Predictions of a model fitted to DFT for real and hypothetical materials (not simulated directly)

Calculations on Co<sub>2</sub>NbTaGe<sub>2</sub>O<sub>12</sub> (Cm, monoclinic) (T = 300 K) with ML-r2SCAN yield a thermal-conductivity-weighted median phonon group velocity of 3.56 km s⁻¹.
With ML-r2SCAN+U, we obtain for HgFe<sub>7</sub>MnTaO<sub>15</sub> (F-43m, cubic) (T = 300 K) a thermal-conductivity-weighted median phonon group velocity of 2.76 km s⁻¹.
With ML-r2SCAN, we obtain for SnBeCu<sub>2</sub>Se<sub>2</sub>S<sub>2</sub> (Fmm2, orthorhombic) (T = 300 K) a thermal-conductivity-weighted median phonon group velocity of 2.43 km s⁻¹.
With ML-r2SCAN+rVV10, we obtain for Rb15Al5S12Cl5O8 (P-3) (at 300 K) a thermal-conductivity-weighted median phonon group velocity of 1.70 km s⁻¹.